These calculated values have been blurred a little, so none is exact

SnO2, Mn interstitial in the +2 charge state, rutile, unpaired electrons: 5; approximate HSE06; diffusion barrier (along [0 0 1]) 0.12 eV
ZnS (F-43m), Ta migration by the interstitial mechanism, zinc-blende, charge +2, unpaired electrons: 3; approximate r2SCAN (remark: If the spin changes on the way, to 1 unpaired electrons, the barrier in r2SCAN could be as low as 1.21 eV; If the spin changes on the way, to 1 unpaired electrons, the barrier in HSE06 could be as low as 1.48 eV); hopping barrier for long-range diffusion (in all three dimensions) 1.59 eV
Ga2O3, Pt on interstitial sites in the +2 charge state, β-phase; approximate r2SCAN; migration barrier (along [0 1 0]) 1.28 eV
θ-Al2O3, H in interstitial configuration in charge state +1; approximate r2SCAN; energy barrier for diffusion (excluding formation) (along [0 1 0]) 0.5 eV
GaN (P63mc), As migration by the interstitial mechanism, wurtzite, charge +3; approximate r2SCAN; migration barrier (within the (0 0 1) plane) 1.09 eV
ZrO2 (P21/c), migration of interstitial B, monoclinic, charge +3; approximate r2SCAN; hopping barrier for long-range diffusion (along [0 0 1]) 0.72 eV
SiC (F-43m), Cu interstitial carrying total charge +1, 3C; approximate r2SCAN; migration energy (in all three dimensions) 1.74 eV
SiGe, Ga_int(+1), ordered zinc-blende; approximate r2SCAN; rate-limiting migration barrier (in all three dimensions) 1.34 eV
Si, interstitial N atoms, q = +1, diamond-cubic; approximate r2SCAN (remark: The lowest form's or the saddle's largest moves, in the smaller cell and then in HSE06, add up to over 0.8 Å, so HSE06's value is less sure); migration barrier (along [0 1 1]) 1.2 eV
Pt, Ge on Pt moving with a neighbouring V_Pt, fcc; approximate r2SCAN; rate-limiting migration barrier (in all three dimensions) 1.12 eV
bcc W, Nb on the W site paired with a W vacancy; approximate r2SCAN; migration energy (in all three dimensions) 2.02 eV
InP (F-43m), interstitial La atom in the +3 charge state, zinc-blende; approximate HSE06; migration energy (in all three dimensions) 1.36 eV
Y3Al5O12 (Ia-3d), interstitial Ga diffusion, garnet, charge +1; approximate r2SCAN; migration barrier (in all three dimensions) 0.66 eV
In2O3 (Ia-3), migration of interstitial Cl, bixbyite, charge +1; approximate r2SCAN; migration barrier (in all three dimensions) 0.9 eV
HfSiO4, P interstitial with charge -1, zircon-type; approximate r2SCAN; migration barrier (along [0 0 1]) 0.88 eV